# Estimates from a network trained on simulations for possibly hypothetical materials (not calculations)

| Compound | Space group | System | Functional | Remark | Result |
|---|---|---|---|---|---|
| amorphous Si0.7Ga0.3O1.13N0.48/4H-SiC | - | - | ML-r2SCAN with hybrid band edges | a learned potential made the glass; this method failed a lab check | electron barrier 1.23 eV |
| Pm-3m HfIr3(110) on I4/mmm Ba2HfS4(001) | - | - | ML-r2SCAN+rVV10 | this method failed a lab check | work of separation 1.88 J/m² |
| MnC6 | P6/mmm, #191 | - | ML-r2SCAN+rVV10 | - | shear modulus 138 GPa |
| Ir4Ge3 | C2/m, #12 | neutral V_Ge, Ge-rich | ML-DFT-r2SCAN | - | defect formation energy 1.88 eV |